A fitted model's guesses for known or invented materials (not simulated directly)

Formula; Method; Remark; n-type SBH [eV]
Sb2S3(100) (Pnma) with a ZrN(100) (Fm-3m) overlayer; ML-r2SCAN+rVV10 with HSE06 band edges; this method failed a lab check; 0.29
As2S3(010) (P21/c) with a PdGa(111) (P213) overlayer; ML-r2SCAN+rVV10 with HSE06 band edges; this method failed a lab check; 1.29